Surrogate-model predictions

Formula  Symmetry  Case  Method  Result
Cu2O  Pn-3m  Si on Cu's site next to Ti on Cu's site  ML-HSE06  binding energy (positive if they attract) (Si_Cu(0) + Ti_Cu(0) → Si_Cu–Ti_Cu(0)) 0.77 eV
monoclinic HfO2  -  complex of a Nb atom occupying a Hf site and P replacing an O atom  estimated HSE06  reaction energy gain for Nb_Hf(+1) + P_O(+1) → Nb_Hf–P_O(+2) 0.32 eV
cubic GaAs  -  As on Ga's site next to a vacancy of Ga  ML-HSE06  binding energy at E_F = the valence band's top 0.72 eV
4H-SiC  -  interstitial N beside Sc in place of one Si atom  ML-HSE06  charge-neutral pair binding energy 1.69 eV
β-Ga2O3  -  Ca on Ga's site next to Mo on Ga's site  estimated HSE06  binding energy when E_F lies at mid-gap 0.88 eV
wurtzite ZnO  P63mc  Sb on Zn's site next to interstitial vanadium (V, which isn't a vacancy)  estimated HSE06  Eb (energy cost of separating the pair) for (Sb(Zn)–vanadium(i))^{2+} formed from Sb(Zn)^{1+} + vanadium(i)^{1+} -0.05 eV
wurtzite BeO  -  complex of P replacing an O atom and a Te_O substitution  estimated HSE06  complex binding energy for total charge +3 1.53 eV
cubic CdTe  -  complex of Al substituting for Cd and As in place of one Te atom  ML-estimated HSE06  charge-conserving binding energy for Al_Cd(+1) + As_Te(-1) → Al_Cd–As_Te(0) 0.59 eV
rutile TiO2  -  interstitial Cl atom immediately neighbouring Si substituting for Ti  surrogate HSE06  pair binding energy at total charge -1 0.25 eV
diamond-cubic Ge  Fd-3m  N interstitial directly beside an interstitial Cr atom  surrogate HSE06  complex binding energy, Cr_i(+1) + N_i(0) → Cr_i–N_i(+1) 1.59 eV
cubic CaF2  -  nitrogen at a fluorine site next to silicon substituting for fluorine  ML-HSE06  binding energy (positive if they attract) (between neutral defects) 5.1 eV
alpha-quartz SiO2  -  nearest-neighbor pair of substitutional Te on the O sublattice and a F_O substitution  ML-predicted HSE06  binding energy of the -1 complex 1.35 eV
β-Si3N4  -  B on the Si sublattice as a nearest neighbour of one Y atom in place of a host Si atom  ML-predicted HSE06  energy released by the reaction B_Si(-1) + Y_Si(0) → B_Si–Y_Si(-1) 1 eV
monoclinic ZrO2  -  single Mg atom replacing Zr immediately neighbouring the P_Zr substitutional defect  ML-HSE06  binding energy (Fermi level at the host's own trapped hole's level) 0.13 eV
tetragonal rutile SnO2  -  Mn_Sn-N_i pair  estimated HSE06  energy lowering upon pairing, Mn_Sn(0) + N_i(+1) → Mn_Sn–N_i(+1) 0.79 eV
tetragonal SrTiO3  -  substitutional Na on the Sr site and the Ca_Ti substitutional defect side by side  ML-predicted HSE06  neutral binding energy 0.48 eV
HfZrO4  Pc  Si_Zr-Cr_i pair, an ordered alloy  surrogate HSE06  binding energy for Si_Zr(0) + Cr_i(+1) → Si_Zr–Cr_i(+1) 1.17 eV
wurtzite GaN  -  Li substituting for Ga adjacent to Te on the N sublattice  ML-predicted HSE06  defect-pair binding energy for Li_Ga(-2) + Te_N(+1) → Li_Ga–Te_N(-1) 2.06 eV
alpha-Al2O3  -  first-neighbour pair formed by one Si atom in place of a host Al atom and the C interstitial  ML-predicted HSE06  complex binding energy for total charge +1 0.57 eV
silicon  -  Se_Si-Mn_i complex  estimated HSE06  binding energy (positive if they attract) (between neutral defects) 1.05 eV
2H-WSe2  -  In_W-P_W complex  ML-estimated HSE06  binding energy (positive if they attract) (Fermi level at mid-gap) 0.04 eV
quartz-type GeO₂  -  defect pair of a vanadium interstitial and a C interstitial  surrogate hybrid DFT (HSE06)  complex binding energy for neutral defects (> 0 is attractive) 3.03 eV
rhombohedral LaAlO3  -  Ca-on-Al substitution immediately neighbouring the Lu-on-Al substitution  surrogate HSE06  binding energy (positive if they attract) (Ca_Al(0) + Lu_Al(0) → Ca_Al–Lu_Al(0)) 0.07 eV
zinc-blende InP  F-43m  nearest-neighbor pair of Zr in place of one In atom and Ta substituting for In  surrogate HSE06  binding energy (positive if they attract) (Ta_In(+2) + Zr_In(+1) → Ta_In–Zr_In(+3)) -0.56 eV